Estimates, from a fitted model

# ML-estimated nanoindentation hardness [GPa]; ML-estimated modulus of compression [GPa]; ML-estimated Debye characteristic temperature [K]; ML-estimated heat of formation [eV/at.]
Cu2Zn0.81Co0.19SnS4, 3.14 71 303 -0.57
TaNbCrW, 6.3 231 316 -0.04
HgReO3 (R-3c), 6.4 165 287 -1.19
LiLaGe, 3.29 53 293 -0.73
SrNdCuSe3, 2.25 51 228 -1.76
AlZn3N5O17, 1.61 29.2 299 -0.88
Mg4SbTe3, 1.42 38.6 205 -0.91
Se0.2Nb0.8, 5.7 171 325 -0.36
RhN (rhodium mononitride), 13.7 285 457 0.08
OsSb3 (Im-3), 5.2 111 266 -0.20
LiTaS3, 2.41 50 280 -1.19
Zn0.365Ga0.4349Al0.0181S, 3.26 59 317 -0.99
Ni5S4, 2.77 117 411 -0.46
YNi1.57Ga3.43, 6.4 109 372 -0.60
Fe0.97Ir1.99P0.002As0.018O4, 7.7 197 327 -1.02
HfTiWC3, 26.4 285 610 -0.76